Predictions of a model fitted to DFT for real and hypothetical materials (not calculations).

| crystal | symmetry | system | method | remark | result |
|---|---|---|---|---|---|
| Er3NdS6 | P2_1/m | erbium self-interstitial (Er(i)), under the most favorable growth conditions for the defect | ML-r2SCAN+rVV10 with HSE06 band edges | further charges may be stable | formation energy with Fermi level in mid gap -0.18 eV |
| TiCu2Se3 | C2/m | nitrogen-for-selenium substitution (N(Se)), under the most favorable growth conditions for the defect | ML-r2SCAN with HSE06 band edges | further charges may be stable | formation energy with Fermi level in mid gap 1.60 eV |
| Nb2S9 | P-1 | hydrogen in an interstitial position (H(i)), under the most favorable growth conditions for the defect | ML-r2SCAN+rVV10 with HSE06 band edges | further charges may be stable | formation energy with Fermi level in mid gap 0.59 eV |
| SrSeI | C2/m | Te on I's site | an ML model of the study of a defect (r2SCAN+rVV10, against HSE06's band edges) | further charges may be stable | defect's formation energy in mid-gap, under the growth that favours it 0.65 eV |